Estimates, from a fitted model

For each compound: ML-estimated bandgap [electron volts]; ML-estimated volume per atom V₀ [Å³/atom]; ML-estimated highest phonon frequency [meV]; ML-estimated Debye temperature θ_D [K]; ML-estimated energy of formation [eV/at.]
InSb2Te4Br is 0.79 32.0 20.4 161 -0.29
K4TeO5 is 3.34 16.86 74.8 339 -1.74
RbTlHgSiS4 is 2.61 26.6 69.2 161 -0.79
cubic Al0.77In0.23As0.8Sb0.2 (space group F-43m) is 1.72 24.9 45.8 320 -0.44
Ga4Cu2Se0.5Te6.5 is 1.19 27.8 27.3 224 -0.41
Bi2S1.96Te1.04 is 0.32 28.3 28.9 183 -0.27
AgCu2PSe4 is 1.44 21.6 47.8 220 -0.20
CoC2(ON)2 is 3.86 13.04 298 350 -0.49
ZnO0.67Se0.33 is 2.37 15.06 60.0 348 -1.45
Sr1.85Ca0.15CuO2Cl2 is 2.00 17.44 66.1 314 -2.43
ZnN2H5Br is 4.57 11.94 392 272 -0.51
Al3.6Ga0.4C3 (aluminum gallium carbide) is 2.32 11.56 104 747 -0.28
CsFe0.1P2S8Ti0.9 is 1.74 26.1 77.2 203 -0.83
NaPSe2O7 is 5.13 13.54 132 340 -1.61
CuIn0.73Al0.27Se2 is 1.30 23.5 42.9 231 -0.59
CsGdZnRh4Se9 is 0.83 22.5 34.1 210 -0.85